## hexagonal AgZrSiAs (P-6m2, hexagonal)
ML-r²SCAN results
widest phonon gap: 19 cm-1

## monoclinic ScAlSe3 (P21/m, monoclinic)
ML-r2SCAN+rVV10 results
widest phonon gap: 34 cm-1

## monoclinic Sn2OF4 (Cm, monoclinic)
ML-r2SCAN+rVV10 results
widest phonon gap: 72 cm-1

## CuFe2(PO4)2 (P-1)
ML-r2SCAN+U results
widest phonon gap: 249 cm-1

## MnFe3Sn4 (Cm)
ML-r²SCAN results
widest phonon gap: 3 cm-1

## triclinic Pb9Zn3MnNa2O24 (P-1, triclinic)
ML-r2SCAN+U results
widest phonon gap: 15 cm-1

## triclinic KCsN2H4S2O6 (P-1, triclinic)
ML-r²SCAN results
widest phonon gap: 1661 cm-1

## tetragonal BiAg6Tl9Sb6Te10 (P-4m2, tetragonal)
ML-r2SCAN+rVV10 results
widest phonon gap: 7 cm-1